formula; method; remark; work of separation per unit area [J/m2]
Fm-3m YN(100)/Fm-3m MgSe(100) stack; ML-r2SCAN+rVV10; this method failed a lab check; 0.70
R-3m RbTmO2(10-14)/F-43m ZnSe(111)A stack; ML-r2SCAN+rVV10; this method failed a lab check; 0.92
I-42d AgInSe2(110)/Pc Ag2ZnSiO4(010) stack; ML-r2SCAN+rVV10; this method failed a lab check; 1.01
R-3m GeSb2Te4(0001)/P-3m1 CaMg2N2(0001) stack; ML-r2SCAN+rVV10; this method failed a lab check; 0.48
Pnma PdSi(011)/Fm-3m NiSi2(111) stack; ML-r2SCAN+rVV10; this method failed a lab check; 2.13
Pnma Cs2S(101)/P-3m1 CaZn2P2(0001) stack; ML-r2SCAN+rVV10; this method failed a lab check; 0.49
Fm-3m Ag(100)/P2_1/c La2SiO5(10-1) stack; ML-r2SCAN+rVV10; this method failed a lab check; 0.72
P6_3/mmc InSe(0001)/C2/m As2Te3(001) stack; ML-r2SCAN+rVV10; this method failed a lab check; 0.23
Pnma Na2S5(011)/I-42d SiO2(100) stack; ML-r2SCAN+rVV10; this method failed a lab check; 1.22
Pm-3m ScPt(110) on F-43m GaSb(110); ML-r2SCAN+rVV10; this method failed a lab check; 1.62
C2/m As2Te3(001) on P4/nmm BaHfN2(001); ML-r2SCAN+rVV10; this method failed a lab check; 0.81
Fm-3m NaCl(100)/R-3c Al2O3(11-23) stack, coincidence cell 2; ML-r2SCAN+rVV10; this method failed a lab check; 0.94
F-43m InAs(110)/Fm-3m SrF2(110) stack; ML-r2SCAN+rVV10; this method failed a lab check; 0.49
P6_3/mmc InSe(0001)/P4_2/mmc PtS(001) stack, coincidence cell 2; ML-r2SCAN+rVV10; this method failed a lab check; 0.32
I4/mmm Ba2ZnN2(001)/F-43m ZnS(100) stack; ML-r2SCAN+rVV10; this method failed a lab check; 1.36
Imm2 Cu2GeTe3(010)/Fd-3m Si(100) stack, coincidence cell 2; ML-r2SCAN+rVV10; this method failed a lab check; 1.34
P6_3/mmc Mg(10-10)/Fm-3m K2PtCl6(111) stack; ML-r2SCAN+rVV10; this method failed a lab check; 1.34
P-6m2 WN(10-10)/Pm-3m PrB6(111) stack; ML-r2SCAN+rVV10; this method failed a lab check; 1.58
Pm-3m RuAl(110)/R-3 ZnPdF6(0001) stack; ML-r2SCAN+rVV10; this method failed a lab check; 3.68
R-3m CdCl2(0001)/Imma Zn2SnO4(011) [spinel (111)] stack, coincidence cell 2; ML-r2SCAN+rVV10; this method failed a lab check; 0.33
P6/mmm HfB2(10-11)/P-4m2 AlInAs2(100) [zincblende (110)] stack; ML-r2SCAN+rVV10; this method failed a lab check; 1.77
I4/mmm CaO2(001) on R-3 CaPtF6(11-20); ML-r2SCAN+rVV10; this method failed a lab check; 0.44
P6_3/mmc Ti2GaC(0001)/Cmc2_1 Si2N2O(100) stack; ML-r2SCAN+rVV10; this method failed a lab check; 4.52
F-43m InSb(110) on Fm-3m Mg2Sn(111); ML-r2SCAN+rVV10; this method failed a lab check; 0.70